Calculated results with some random noise added

Calculations on Sr on Hf's site next to Y on Hf's site in Hf0.5Zr0.5O2 in hafnia's polar orthorhombic form, with Hf and Zr in alternate (001) planes with approximate HSE06 (remark: the host may rearrange around Sr_Hf–Y_Hf(+2); the host may rearrange around Sr_Hf(+2)) yield a binding energy (positive if they attract) (Sr_Hf(+2) + Y_Hf(0) → Sr_Hf–Y_Hf(+2)) of 0.13 eV.

With approximate HSE06, we obtain for a vacancy on the C sublattice and the As_Si substitutional defect on neighbouring sites in 4H-SiC a complex binding energy for total charge -1 of 2.54 eV.

Calculations on Ti at a site normally held by Hf as a nearest neighbour of the H interstitial in monoclinic HfO2 with approximate HSE06 yield a E(0/-2) − E_VBM of 4.74 eV.

Calculations on Al on Si's site next to Zr on Si's site in α-quartz SiO2 (space group P3221) with approximate HSE06 yield a (0/-1) level measured from the valence band maximum of 1.6 eV.

With approximate HSE06, we obtain for the Ga_Al-Zn_Al pair in alpha-Al2O3 (space group R-3c) (remark: some electrons of Ga_Al–Zn_Al(-3) may be the host's own; some electrons of Ga_Al(-2) may be the host's own) a pair binding energy at total charge -3 of -0.91 eV.

With approximate HSE06, we obtain for Hf on Al's site next to interstitial H in wurtzite AlN (space group P63mc) a charge transition level (0/-1) below the conduction band minimum of 0.45 eV.

Calculations on one F atom in place of a host N atom next to substitutional Be on the Ga site in wurtzite GaN with approximate HSE06 yield a fixed-charge binding energy (q = +1) of 1.31 eV.

With approximate HSE06, we obtain for C on N's site next to a vacancy of B in hexagonal BN (remark: C_N–v_B(-3) may not be converged; C_N–v_B can rearrange into a lower defect; v_B can rearrange into a lower defect) a binding energy associated with C_N(-1) + v_B(-2) → C_N–v_B(-3) of -0.87 eV.

With approximate HSE06, we obtain for the N_O substitutional defect in the first coordination shell of La on the Hf sublattice in hafnon, HfSiO4 (remark: La_Hf–N_O(+1) has rearranged away from the named sites; the host may rearrange around La_Hf–N_O(+1)) a transition level above valence band (+1/0) of 1.89 eV.

With approximate HSE06, we obtain for Se substituting for Si and the Si vacancy side by side in silicon a binding energy for Se_Si(0) + v_Si(-1) → Se_Si–v_Si(-1) of 2.03 eV.